crystal	symmetry	method	predicted VBM–CBM gap [eV]
ZrMnVGa4Pd	P-6m2	ML-HSE06	0.00
KGeN	P63mc, no. 186	ML-r2SCAN+rVV10	1.79